As15Ge10NaSeTe2Zn7 [P-1], temperature: 300 by ML-r2SCAN => direction-averaged phonon thermal conductivity of the isotopically pure crystal at room temperature from the Boltzmann transport equation with r2SCAN 3.6 W m-1 K-1